# A fitted model's guesses for real and hypothetical materials

[ML-r²SCAN on a learned potential's paths] KTa6Se8 in P-3, K migration by the interstitial mechanism, path: the easiest: activation energy for migration = 0.63 eV